Formula & Symmetry & Theory & Spin-splitting parameter α of the conduction band [eV Å] \\
\hline
PdInF4 & P21/c & ML-r2SCAN + spin-orbit coupling & 0.000 \\
Cs3KCl4 & Cmmm & ML-r2SCAN + spin-orbit coupling & 0.000 \\
Ge6H6NNaO3S & P21/c & ML-r2SCAN + spin-orbit coupling & 0.000 \\
BOF & R3m & ML-r2SCAN + spin-orbit coupling & 0.065 \\
MnLuCsSe3 & Cmcm & ML-r2SCAN + spin-orbit coupling & 0.000 \\
TiRb2Si3O9 & R3 & ML-r2SCAN + spin-orbit coupling & 0.070 \\
Rb9Ga9Sb8As4 & P21 & ML-r2SCAN + spin-orbit coupling & 0.167 \\
C16H10GeP4O2 & P-1 & ML-r2SCAN + spin-orbit coupling & 0.000 \\
LaBMo3O12 & P-1 & ML-r2SCAN + spin-orbit coupling & 0.000 \\
H2Sr3Br8 & C2/m & ML-r2SCAN + spin-orbit coupling & 0.000 \\
NpYCs2O6 & Fm-3m & ML-r2SCAN + spin-orbit coupling & 0.000 \\
C8H8O2Se2 & P-1 & ML-r2SCAN + spin-orbit coupling & 0.000 \\
RhLiCs2F6 & Fm-3m & ML-r2SCAN + spin-orbit coupling & 0.000 \\
YBiF6 & P42/m & ML-r2SCAN + spin-orbit coupling & 0.000 \\
Mn4ZnO5 & I4/m & ML-r2SCAN + spin-orbit coupling & 0.000 \\
ScLiBaSe3 & P21/m & ML-r2SCAN + spin-orbit coupling & 0.000 \\
Ba2GeO4 & R-3 & ML-r2SCAN + spin-orbit coupling & 0.000 \\
CsBa2Au7Br4F4 & P-1 & ML-r2SCAN + spin-orbit coupling & 0.000 \\
Ti2InAgO6 & C2/c & ML-r2SCAN + spin-orbit coupling & 0.000 \\
KRhTiO4 & P2 & ML-r2SCAN + spin-orbit coupling & 0.051 \\
Zr2Nd2SeO6 & P63/mmc & ML-r2SCAN + spin-orbit coupling & 0.000 \\
NiK2S2 & Immm & ML-r2SCAN + spin-orbit coupling & 0.000 \\
Si6H4AuN5 & P-1 & ML-r2SCAN + spin-orbit coupling & 0.000 \\
HgCd2ScRb2Cl11 & P-31c & ML-r2SCAN + spin-orbit coupling & 0.000 \\
Ba4CuAs3O & Pna21 & ML-r2SCAN + spin-orbit coupling & 0.105 \\
Li3Na3K2Fr2F10 & Ibam & ML-r2SCAN + spin-orbit coupling & 0.000 \\
K2TlLuO4 & P2/m & ML-r2SCAN + spin-orbit coupling & 0.000 \\
KNa5H6C8N4O14 & P2 & ML-r2SCAN + spin-orbit coupling & 0.006 \\
WK2O4 & C2/c & ML-r2SCAN + spin-orbit coupling & 0.000 \\
C16H18Cl2N2Zn & P21/m & ML-r2SCAN + spin-orbit coupling & 0.000 \\
KLiCrO4 & Pna21 & ML-r2SCAN + spin-orbit coupling & 0.024 \\
PdCaO3 & Cmcm & ML-r2SCAN + spin-orbit coupling & 0.000 \\